In place of calculations or measurements, all entries below give a machine-learned model's estimate of what the named method would yield. Some random noise has been added.

If ML-predicted HSE06 is used for the first-neighbour pair formed by Be substituting for Ge and the Hf_i defect in SiGe (F-43m), the resulting neutral binding energy (referenced to the two isolated neutral defects, positive if pairing is favoured) is 2.2 eV.
In the ML-predicted HSE06 description of an interstitial Zr atom and W occupying one Hf site side by side in monoclinic HfO2, the defect binding energy (pair and separate parts all uncharged, positive means bound) is about 4.09 eV.
The predicted binding energy (neutral pair relative to its separate neutral parts, positive if bound) for one Ta atom in an interstitial position paired with the N_i defect at nearest-neighbour distance in SiGe, ordered as zinc blende (the real alloy is random), using ML-predicted HSE06, is about 1.9 eV.
As for the Bi(0001)/Mo-ended rhombohedral MoB2-type MoB2(0001) interface with 2.29 ML of N (remark: not checked against measurements), the impurity-modified work of separation with ML-predicted r2SCAN comes out at 0.2 J/m2.
With ML-predicted HSE06, the binding energy (separated minus paired, all defects neutral) for the B interstitial paired with H on the N sublattice at nearest-neighbour distance in cubic BN is 5.4 eV.
